Machine-learning estimates, not calculations

Q: What does surrogate HSE06 give for Fe on the Al site paired with a Ta_Al substitution in α-Al2O3?
A: The reaction energy gain for Fe_Al(-1) + Ta_Al(+2) → Fe_Al–Ta_Al(+1) is 1.57 eV.